ML estimates for real and hypothetical materials (not first-principles results)

Calculations on PtSb(10-10) deposited on LiCoO2(10-14) with ML-r2SCAN+rVV10 (remark: this method failed a lab check) yield a work of separation of 0.7 J/m2.

Calculations on Cmc21 Rb2Se3(010) on Pnma NdBO3(100), fit 2 with ML-r2SCAN+rVV10 (remark: this method failed a lab check) yield a work of separation of 0.6 J/m2.

With ML-r2SCAN+rVV10, we obtain for Fd-3m Y2Ti2O7(110) on Fm-3m CaF2(111) (remark: this method failed a lab check) a work of separation of 0.8 J/m2.

Calculations on PrHg(110) deposited on GeS(100) with ML-r2SCAN+rVV10 (remark: this method failed a lab check) yield a work of separation of 1.4 J/m2.

With ML-r2SCAN+rVV10, we obtain for HfSe3(10-1) deposited on hexagonal BN(0001), fit 2 (remark: this method failed a lab check) a work of separation of 0.3 J/m2.

With ML-r2SCAN+rVV10, we obtain for TaSb2(10-1) deposited on WS2(0001) (remark: this method failed a lab check) a work of separation of 0.3 J/m2.

With ML-r2SCAN+rVV10, we obtain for ZnSb(100) deposited on FeS2(100) (remark: this method failed a lab check) a work of separation of 0.8 J/m2.

With ML-r2SCAN+rVV10, we obtain for Cu2ZnGeS4(110) deposited on Bi4Ge3O12(100) (remark: this method failed a lab check) a work of separation of 0.7 J/m2.